Estimates for ideal, clean interfaces

{"compound": "BaAgP(10-10) grown on cubic C(111)", "method": "estimated r²SCAN+rVV10", "interfacial work of separation [J/m²]": 1.2}
{"compound": "In(101) grown on Gd2BiO2(101)", "method": "estimated r²SCAN+rVV10", "interfacial work of separation [J/m²]": 0.8}
{"compound": "P-3m1 Ta2C(0001) on R-3 CaSnO3(01-12)", "method": "estimated r²SCAN+rVV10", "remark": "this method failed a lab check: work of separation", "interfacial work of separation [J/m²]": 2.8}
{"compound": "P-31m Ta2N(0001) on Pm-3m HoHg(110)", "method": "estimated r²SCAN+rVV10", "interfacial work of separation [J/m²]": 3.4}
{"compound": "Rh(100) grown on Nb4AlC3(0001)", "method": "estimated r²SCAN+rVV10", "interfacial work of separation [J/m²]": 6.2}
{"compound": "R-3c NdAlO3(10-14) on C2/m AlNbO4(110)", "method": "estimated r²SCAN+rVV10", "interfacial work of separation [J/m²]": 1.6}
{"compound": "Nb5Se4(100) grown on TaB2(10-11)", "method": "estimated r²SCAN+rVV10", "interfacial work of separation [J/m²]": 0.9}
{"compound": "YPt2(111) grown on SrMg2N2(0001)", "method": "estimated r²SCAN+rVV10", "remark": "this method failed a lab check: work of separation", "interfacial work of separation [J/m²]": 1.7}